{"formula": "InAs/AlSb0.875As0.125, strained to In0.875Al0.125P (001)", "xc": "ML-HSE06 + SOC", "remark": "this method failed a lab check", "hole barrier from the first layer into the second [eV]": -0.2}
{"formula": "ScRh on top of Si (110), with interfacial Mg", "xc": "ML-r2SCAN with HSE06 band edges", "remark": "this method failed a lab check", "electron barrier [eV]": 0.4}